# A fitted model's guesses for materials that may not exist (not first-principles results)

ZrOs2 on top of c-BN(110) / ML-r²SCAN with HSE06 band edges (remark: this method failed a lab check) / electron barrier 2.93 eV
Pt7Cu on top of β-Ga2O3(-201) / ML-r²SCAN with HSE06 band edges (remark: this method failed a lab check) / electron barrier 1.28 eV
Y5Sn3 on GaN(000-1) / ML-r²SCAN with HSE06 band edges (remark: this method failed a lab check) / electron barrier 0.69 eV
YAu on top of c-BN(110) / ML-r²SCAN with HSE06 band edges (remark: this method failed a lab check) / electron barrier 2.61 eV
SrGe on top of ZnO(0001) / ML-r²SCAN with HSE06 band edges (remark: this method failed a lab check) / electron barrier -0.80 eV
ZrRh3 on top of InGaAs2(001) / ML-r²SCAN with HSE06 band edges (remark: this method failed a lab check) / electron barrier -0.04 eV
ZrAs on top of diamond(001) / ML-r²SCAN with HSE06 band edges (remark: this method failed a lab check) / electron barrier 4.20 eV
V3Ge on ZnO(0001) / ML-r²SCAN with HSE06 band edges (remark: this method failed a lab check) / electron barrier -0.67 eV
ZrRuSi on top of c-BN(110) / ML-r²SCAN with HSE06 band edges (remark: this method failed a lab check) / electron barrier 3.05 eV
ZrRuSi on 3C-SiC(001) / ML-r²SCAN with HSE06 band edges (remark: this method failed a lab check) / electron barrier 0.38 eV
Zr on SiGe(110) / ML-r²SCAN with HSE06 band edges (remark: this method failed a lab check) / electron barrier 0.60 eV
Nb4N5 on top of Si(001) / ML-r²SCAN with HSE06 band edges (remark: this method failed a lab check) / electron barrier 0.59 eV
ZrPd3 on CdZnTe2(001) / ML-r²SCAN with HSE06 band edges (remark: this method failed a lab check) / electron barrier 0.74 eV
ScPd3 on top of diamond(001) / ML-r²SCAN with HSE06 band edges (remark: this method failed a lab check) / electron barrier 4.30 eV
HfSn on top of Si(110), with interfacial F / ML-r²SCAN with HSE06 band edges (remark: this method failed a lab check) / electron barrier 0.31 eV
YAu on top of AlGaN2(10-10) / ML-r²SCAN with HSE06 band edges (remark: this method failed a lab check) / electron barrier 1.77 eV
IrGe on top of 3C-SiC(110) / ML-r²SCAN with HSE06 band edges (remark: this method failed a lab check) / electron barrier 0.75 eV
HfIr3 on top of AlP(110) / ML-r²SCAN with HSE06 band edges (remark: this method failed a lab check) / electron barrier 0.65 eV
ScGe on Ga2AsSb(110) / ML-r²SCAN with HSE06 band edges (remark: this method failed a lab check) / electron barrier 0.00 eV
SrSi on top of InP(001) / ML-r²SCAN with HSE06 band edges (remark: this method failed a lab check) / electron barrier 0.07 eV
YZn on top of SiGe(110) / ML-r²SCAN with HSE06 band edges (remark: this method failed a lab check) / electron barrier 0.56 eV
Nb3In on top of β-Ga2O3(-201) / ML-r²SCAN with HSE06 band edges (remark: this method failed a lab check) / electron barrier -0.03 eV
ScRu on top of Si(111), with interfacial Sr / ML-r²SCAN with HSE06 band edges (remark: this method failed a lab check) / electron barrier 0.35 eV
ZrH on top of In2AsP(001) / ML-r²SCAN with HSE06 band edges (remark: this method failed a lab check) / electron barrier -0.12 eV
Ti2Ga on ZnO(10-10) / ML-r²SCAN with HSE06 band edges (remark: this method failed a lab check) / electron barrier -0.28 eV
Dy on top of SiGe(001) / ML-r²SCAN with HSE06 band edges (remark: this method failed a lab check; 4f levels left out) / electron barrier 0.24 eV
IrTe2 on top of 6H-SiC(000-1) / ML-r²SCAN with HSE06 band edges (remark: this method failed a lab check) / electron barrier 1.42 eV
VNi3 on top of InAs(001) / ML-r²SCAN with HSE06 band edges (remark: this method failed a lab check) / electron barrier -0.33 eV
LuB2 on top of AlGaAs2(110) / ML-r²SCAN with HSE06 band edges (remark: this method failed a lab check) / electron barrier 0.83 eV
Pd2Ge on top of AlN(0001) / ML-r²SCAN with HSE06 band edges (remark: this method failed a lab check) / electron barrier 2.58 eV
NbPtSi on top of β-Ga2O3(001) / ML-r²SCAN with HSE06 band edges (remark: this method failed a lab check) / electron barrier 0.31 eV
ScIn3 on top of GaP(001) / ML-r²SCAN with HSE06 band edges (remark: this method failed a lab check) / electron barrier 0.83 eV